Neural-network predictions for real and hypothetical materials (not simulated directly):

Calculations on amorphous 63SiO2–37MgO (mol%) with ML-r²SCAN (remark: a learned potential made the glass) yield an energy of formation per atom of -2.9 eV atom⁻¹.